Surrogate-model predictions

Within ML-predicted r2SCAN+rVV10, LaYO₃(001) covered by BaSnO₃(100) is found to have a separation work of 1.88 J/m². NbPd₃(001) covered by TiB₂(101̄1) was studied in ML-predicted r2SCAN+rVV10, where its separation work equals 4.64 J/m². cubic CsPbBr₃(100) covered by MoP(101̄0) was studied in ML-predicted r2SCAN+rVV10 (remark: this method failed a lab check: work of separation), where its separation work equals 0.52 J/m². Al₄C₃(0001) covered by LaCu₂(101̄0) was studied in ML-predicted r2SCAN+rVV10 (remark: this method failed a lab check: work of separation), where its separation work equals 1.66 J/m². Within ML-predicted r2SCAN+rVV10, La₂O₂Se(0001) covered by LiPb(011̄2) (remark: this method failed a lab check: work of separation) is found to have a separation work of 0.8 J/m². Within ML-predicted r2SCAN+rVV10, NbO(100) covered by Au(110) is found to have a separation work of 3.28 J/m². Within ML-predicted r2SCAN+rVV10, Im-3m Li(100) on I4/mmm Ca4Sb2O(001) (remark: this method failed a lab check: work of separation) is found to have a separation work of 0.66 J/m². Within ML-predicted r2SCAN+rVV10, PdCoO₂(011̄2) covered by YGa₂(101̄1) is found to have a separation work of 2.28 J/m². Within ML-predicted r2SCAN+rVV10, Hf₅Si₃(0001) covered by Ta₂C(0001) is found to have a separation work of 4.81 J/m². As₂Te₃(201) covered by Zr(101̄1) was studied in ML-predicted r2SCAN+rVV10 (remark: this method failed a lab check: work of separation), where its separation work equals 3.26 J/m². Within ML-predicted r2SCAN+rVV10, Fm-3m ScB12(110) on P42/mnm IrO2(100) is found to have a separation work of 4.32 J/m². a Pd(111) coating on ZnAl₂O₄(001) was studied in ML-predicted r2SCAN+rVV10 (remark: this method failed a lab check: a work of adhesion's change between two substrates), where its ideal work of separation (W_sep) equals 1.14 J/m². Fm-3m Ni(100) on Fm-3m HoS(100) was studied in ML-predicted r2SCAN+rVV10, where its separation work equals 2.33 J/m². Within ML-predicted r2SCAN+rVV10, Cu₃Au(110) covered by Zr₂InN(101̄0) is found to have a separation work of 1.97 J/m². Within ML-predicted r2SCAN+rVV10, ThRh₃(100) covered by Pb(111) is found to have a separation work of 3.29 J/m². Within ML-predicted r2SCAN+rVV10, BaMoO₄(101) covered by Nb₃Si₂(100) (remark: this method failed a lab check: work of separation) is found to have a separation work of 1.59 J/m².